Approximate values from a learned model for possibly hypothetical materials (not calculations).

- AsTeI (P3m1): ML-r²SCAN+rVV10 (remark: without LO-TO splitting) ω_max(Γ) 209 1/cm